{"compound": "triclinic AlZnIn2BiSeS5", "space_group": "P1", "method": "ML-hybrid DFT (HSE06)", "ε_∞": 6.60}
{"compound": "tetragonal Ba5OS4", "space_group": "I4", "method": "ML-hybrid DFT (HSE06)", "ε_∞": 4.22}
{"compound": "triclinic Nb4ZrO12", "space_group": "P1", "method": "ML-hybrid DFT (HSE06)", "ε_∞": 4.97}
{"compound": "trigonal GdFe3(BO3)4", "space_group": "P3121", "method": "ML-hybrid DFT (HSE06)", "ε_∞": 3.87}
{"compound": "monoclinic CsTaO3", "space_group": "C2/m", "method": "ML-PBE0", "ε_∞": 3.30}
{"compound": "tetragonal La3CuO5", "space_group": "I-4", "method": "ML-hybrid DFT (HSE06)", "ε_∞": 4.38}
{"compound": "monoclinic SrLaMoTcO6", "space_group": "P21", "method": "ML-r2SCAN+U and HSE06", "ε_∞": 5.96}
{"compound": "Fr3K3Na2Mo4O16", "space_group": "P2/m", "method": "ML-DFT (r2SCAN)", "ε_∞": 2.71}
{"compound": "monoclinic Cs2KYH6", "space_group": "P21", "method": "ML-hybrid DFT (HSE06)", "ε_∞": 2.92}
{"compound": "tetragonal ScBi2O4Cl", "space_group": "P4/mmm", "method": "ML-hybrid DFT (HSE06)", "ε_∞": 5.07}
{"compound": "orthorhombic MgPbTi2O6", "space_group": "Pmn21", "method": "ML-r2SCANh", "ε_∞": 5.63}
{"compound": "Sr3Zr2O7", "space_group": "I4/mmm", "method": "ML-DFT (r2SCAN)", "ion-clamped dielectric constant (r²SCAN)": 3.99}
{"compound": "NiNaTeO6", "space_group": "P42nm", "method": "ML-hybrid DFT (HSE06)", "ε_∞": 5.25}
{"compound": "monoclinic Cs3Co(CN)6", "space_group": "P21/c", "method": "ML-DFT (r2SCAN)", "ε_∞": 2.43}
{"compound": "LaNbO4", "space_group": "P2/c", "method": "ML-r2SCANh", "ε_∞": 4.36}
{"compound": "orthorhombic CaFe2O4", "space_group": "Imma", "method": "ML-r2SCAN+U and HSE06", "ε_∞": 4.63}
{"compound": "monoclinic EuZrTaO6", "space_group": "Pc", "method": "ML-hybrid DFT (HSE06)", "ε_∞": 4.41}
{"compound": "Ba2La3Ho4Cd3Co5O22", "space_group": "P-1", "method": "ML-r2SCAN+U", "ε_∞": 5.66}
{"compound": "tetragonal NaAgAl2S4", "space_group": "I-4", "method": "ML-DFT (r2SCAN)", "ion-clamped dielectric constant (r²SCAN)": 4.46}
{"compound": "trigonal NaYZn2Se4", "space_group": "P-3m1", "method": "ML-DFT (r2SCAN)", "ion-clamped dielectric constant (r²SCAN)": 5.89}
{"compound": "DyAgSe2", "space_group": "P212121", "method": "ML-r2SCAN and r2SCAN+rVV10", "ε_∞": 7.77}
{"compound": "tetragonal Ca2YFe3S8", "space_group": "P4/mmm", "method": "ML-r2SCAN+U and HSE06", "ε_∞": 6.38}
{"compound": "orthorhombic Zn7(CN2)6(OH)F", "space_group": "Imm2", "method": "ML-DFT (r2SCAN)", "ion-clamped dielectric constant (r²SCAN)": 3.25}
{"compound": "orthorhombic RhPO4", "space_group": "Cmcm", "method": "ML-DFT (r2SCAN)", "ε_∞": 5.02}